According to ML-r²SCAN+U, monoclinic Si3Ni3W2O16 (space group C2/c, No. 15) has an E_f of -2.13 eV atom⁻¹.

At the ML-r2SCAN level, tetragonal Re2ZrPu2B9 (space group P422, No. 89) shows an E_f of -0.64 eV atom⁻¹.

According to ML-r2SCAN, trigonal PtCuTe (space group P-3m1, No. 164) has an E_f of -0.18 eV atom⁻¹.

At the ML-r2SCAN level, trigonal Ag2CaKP2 (space group P-3m1, No. 164) shows an E_f of -0.57 eV atom⁻¹.

At the ML-r2SCAN level, monoclinic Mg7Y3Ge4 (space group C2/m, No. 12) shows an E_f of -0.49 eV atom⁻¹.

At the ML-r2SCAN level, hexagonal Sn2Re3Sc (space group P-6m2, No. 187) shows an E_f of 0.00 eV atom⁻¹.

According to ML-r²SCAN+rVV10, tetragonal GaLa5Se4 (space group I4/m, No. 87) has an E_f of -1.98 eV atom⁻¹.

According to ML-r²SCAN+rVV10, tetragonal GaAlNa2Rb4Cl12 (space group I4/m, No. 87) has an E_f of -2.05 eV atom⁻¹.